Formula	Space group	Functional	Remark	Result
BaAl2O4	R3c	ML-r2SCAN	-	mean sound speed 3.44 km/s
rhombohedral Ca2YGaO5	No. 167	ML-r2SCAN + spin-orbit coupling	-	valence spin splitting 0.00 meV
trigonal ZnCoSnF6	No. 149	ML-r2SCAN+U shifted to the HSE06 gap	-	Abbe number 35.3
orthorhombic YCa2RhAg3Ge2	No. 38	ML-r2SCAN	-	reflectance (633 nm) 50.0 %
rhombohedral NaCrF6	No. 148	ML-r2SCAN+U	-	estimated least direct gap slope with log volume 0.13 eV
cubic Mg2CrGaC	No. 216	ML-r2SCAN	-	colour CIELAB (L*) 74.3
monoclinic CsLiCd4Fe4I20	No. 8	ML-r2SCAN+U+rVV10 shifted to the HSE06 gap	-	onset of direct absorption at 10 per μm 2.30 eV
trigonal CaRuTeO6	No. 149	ML-r2SCAN	-	gap slope with pressure -5 meV/GPa
tetragonal PtAl4Si	No. 123	ML-r2SCAN	probably metallic, and in good metals electrons carry most of the heat	minimum lattice thermal conductivity 0.99 W/(m K)
tetragonal ZrTaFe2	No. 123	ML-r2SCAN	-	unscreened plasma energy of free electrons 4.14 eV
cubic Rh2CuTi	No. 225	ML-r2SCAN	-	longitudinal sound speed 5.71 km/s
Cr2Rh3Au	I-4m2	ML-r2SCAN	-	cohesive energy with spin-orbit coupling 4.45 eV/atom
orthorhombic BiNHF	No. 31	ML-HSE06+D3	-	net moment 0.000 μB per atom
rhombohedral K4BaCaCr4O16	No. 166	ML-r2SCAN shifted to the HSE06 gap	-	refractive index at 589 nm (across c) 1.99
NaHg12Pd7Au3	C2/m	ML-r2SCAN	-	reflectance (650 nm) 63.2 %
hexagonal Rb4Re2O9	No. 176	ML-r2SCAN	-	vibrational free energy (50 K) 56.9 meV/atom